tetragonal InAgP (P-4m2) by ML-DFT-r2SCAN => free-carrier plasma frequency 3.94 eV
orthorhombic Sr$_{3}$Pd$_{2}$P$_{3}$ (Cmcm) by ML-r2SCAN+rVV10 => free-carrier plasma frequency 2.40 eV
GaPt2Al4 (R-3m) by ML-DFT-r2SCAN => free-carrier plasma frequency 6.61 eV
TaFe6Al5 (P2/m) by ML-DFT-r2SCAN => free-carrier plasma frequency 1.94 eV
BaRh2B2 (I4/mmm) by ML-DFT-r2SCAN => free-carrier plasma frequency 2.69 eV
rhombohedral Ag$_{5}$Sb$_{2}$ (R-3m) by ML-DFT-r2SCAN => free-carrier plasma frequency 5.73 eV
monoclinic ZrAu$_{2}$AsP (P2$_{1}$/m) by ML-r2SCAN+rVV10 => free-carrier plasma frequency 2.09 eV
tetragonal Ca$_{8}$Al (I4/mmm) by ML-DFT-r2SCAN => free-carrier plasma frequency 2.83 eV
Np2Sn (P4/nmm) by ML-DFT-r2SCAN => free-carrier plasma frequency 2.57 eV
hexagonal Co$_{5}$Rh (P-62m) by ML-DFT-r2SCAN => free-carrier plasma frequency 5.79 eV
Ga3Te (Imm2) by ML-DFT-r2SCAN => free-carrier plasma frequency 6.37 eV
ScMg2Ni (Cmcm) by ML-DFT-r2SCAN => free-carrier plasma frequency 4.02 eV
hexagonal Sr$_{3}$Ta$_{4}$Ge$_{7}$C (P-62m) by ML-DFT-r2SCAN => free-carrier plasma frequency 2.67 eV
cubic Laves phase SrPt$_{2}$ by ML-r2SCAN, from the Fermi surface => ⟨ħω_p⟩ 4.42 eV
tetragonal LaAg$_{6}$Al$_{2}$ (P4/mmm) by ML-DFT-r2SCAN => free-carrier plasma frequency 5.10 eV
Ca4CuAl2 (R-3m) by ML-DFT-r2SCAN => free-carrier plasma frequency 2.80 eV